Output of a DFT surrogate for possibly hypothetical materials.

ML-r2SCAN run on monoclinic O₃OsTe (P2₁/c, No. 14) finished: electron effective mass m* = 1.66 m_e
ML-r2SCAN+rVV10 run on rhombohedral Ag₁₇BrCl₄₄K₇Rh₇ (R3̄, No. 148) finished: electron effective mass m* = 3.4 m_e
ML-r2SCAN+rVV10 run on triclinic N₂PoZr₂ (P1, No. 1) finished: electron effective mass m* = 0.71 m_e
ML-r2SCAN run on InIrS (Pmn21) finished: electron effective mass m* = 0.74 m_e
ML-r2SCAN+rVV10 run on monoclinic Br₄InK₂Na (P2/m, No. 10) finished: electron effective mass m* = 0.58 m_e
ML-r2SCAN run on orthorhombic Cu₁₄F₄₅IrSr₇ (F222, No. 22) finished: electron effective mass m* = 14.9 m_e
ML-r2SCAN run on tetragonal GaGeS₁₆V₈ (P4̄m2, No. 115) finished: electron effective mass m* = 2.58 m_e
ML-r2SCAN+rVV10 run on rhombohedral S₂ScTl (R3̄m, No. 166) finished: electron effective mass m* = 0.96 m_e